Estimates, from a fitted model

Columns: ML-estimated bandgap [electron-volts]; ML-estimated highest Raman-active frequency [cm⁻¹]
R-3m HDy<sub>0.5</sub>Tb<sub>0.5</sub>S<sub>2</sub> | 2.73 1400
Pb<sub>0.64</sub>Eu<sub>0.36</sub>Se | 0.91 113
Ge<sub>2</sub>O<sub>6</sub>Pb | 2.56 798
PrSc<sub>0.95</sub>Fe<sub>0.05</sub>O<sub>3</sub> | 3.70 661
GaScTe<sub>3</sub> | 0.68 265
C2/c La<sub>2</sub>S<sub>0.8</sub>F<sub>0.2</sub>O<sub>6</sub> | 6.16 1154
BiAg<sub>0.3</sub>K<sub>0.7</sub>OTe | 0.77 458
CaGd<sub>0.95</sub>Yb<sub>0.05</sub>AlO<sub>4</sub> | 6.05 734
BiCuON<sub>0.39</sub>Se<sub>0.61</sub> | 0.77 585
Gd<sub>2</sub>GeO<sub>4</sub> | 3.91 686
NaIn0.98Ni0.02Te2O6 | 3.99 752
Mg0.98Zn0.02SiSb2 | 1.37 359
BaEr2Zn0.98Pb0.02O5 | 4.51 665
CaCd<sub>2</sub>HgSe<sub>4</sub> | 1.64 228
MoSi0.9Ge0.1O4 | 1.85 1044
Br<sub>7</sub>LaMg<sub>2</sub>Pd | 2.72 287
S<sub>4</sub>SnZn<sub>2</sub> | 2.59 366
Ca4YbFe0.1B2.9O10 | 3.78 1285
AlBe<sub>2</sub>InSb<sub>6</sub>Sn<sub>2</sub> | 0.52 487
CsCeCdSe2.94S0.06 | 2.36 234
PbSe<sub>0.6</sub>S<sub>0.4</sub> | 0.27 69.6
B<sub>6</sub>O<sub>17</sub>Rb<sub>4</sub>Si<sub>3</sub> | 7.29 1376
P2<sub>1</sub>/c B<sub>5</sub>NaO<sub>9</sub>Sr | 4.85 1555
RbLa3GeSe7 | 2.18 279
KB<sub>5</sub>Pb<sub>0.9</sub>Ba<sub>0.1</sub>O<sub>9</sub> | 3.09 1490
Rb0.15Cs0.85PbI3 | 1.86 119
GeSb0.4P0.6S | 1.39 443
CuHg3(SCl2)2 | 1.95 403
LiLa(SO3)2 | 6.24 1088
Cd<sub>3</sub>Na<sub>2</sub>Te<sub>4</sub> | 1.97 180
NiOSSb | 1.26 574
CsTi<sub>0.2</sub>W<sub>1.8</sub>O<sub>6</sub> | 3.28 1031